Output of a DFT surrogate for possibly hypothetical materials:

crystal; symmetry; functional; result
barium tellurate (BaTeO₄); P42₁2; ML-hybrid DFT (HSE06); electronic permittivity 3.08
MoZnF₆; P1̄; ML-PBEsol+U; electronic permittivity 2.58
RhGa₆O₄F₁₃; Pmn2₁; ML-hybrid DFT (HSE06); electronic permittivity 2.67
C₈H₁₆Mn₃N₆O₁₆; P1̄; ML-r2SCAN+U and HSE06; electronic permittivity 2.65
CuSm₂CsSe₄; Cmcm; ML-r2SCAN and r2SCAN+rVV10; electronic permittivity 6.66
Ta₂CN₃F₅; P4̄2m; ML-hybrid DFT (HSE06); electronic permittivity 3.14
MgYO₃; C2/c; ML-hybrid DFT (HSE06); electronic permittivity 3.37
triberyllium diphosphide (Be₃P₂); P4₂/nmc; ML-r2SCANh; electronic permittivity 8.6
InSiPS; R3m; ML-r2SCAN and r2SCAN+rVV10; electronic permittivity 8.3
SnIn₂O₅; P1; ML-hybrid DFT (HSE06); electronic permittivity 4.06
Fe₂AlY₃S₅; P2₁; ML-DFT (r2SCAN); electronic permittivity 13.2
Na3SbSe4; I-43m; ML-DFT (r2SCAN); electronic permittivity 5.44
Ca₂PdF₆; P4₂/mnm; ML-r2SCAN+U and HSE06; electronic permittivity 2.19
KAsN₂; I4̄2d; ML-hybrid DFT (HSE06); electronic permittivity 4.00
barium molybdate(VI) (BaMoO₄); Cmcm; ML-DFT (r2SCAN); electronic permittivity 3.11
Mo₂Tm₄YLiO₁₄; P2₁; ML-DFT (r2SCAN); electronic permittivity by r2SCAN 4.57
Mn4Zn3F17; C2/c; ML-hybrid DFT (HSE06); electronic permittivity 2.53
Li15Cu9Al8Ge4O36; P-1; ML-r2SCAN+U; electronic permittivity 3.77
Ba3SrSb2O9; C2/c; ML-hybrid DFT (HSE06); electronic permittivity 3.44
SrCaBO₃Br; Cm; ML-DFT (r2SCAN); electronic permittivity 2.92
SnCd₂SiP₄; I4̄; ML-DFT (r2SCAN); electronic permittivity by r2SCAN 9.9
BaYAgF6; P-31c; ML-hybrid DFT (HSE06); electronic permittivity 2.11
Sn₂TiPb₄TeO₁₃; P2₁; ML-DFT (r2SCAN); electronic permittivity 5.56
Sn₂NiHf₄TbF₂₇; C2/c; ML-DFT (r2SCAN); electronic permittivity by r2SCAN 2.35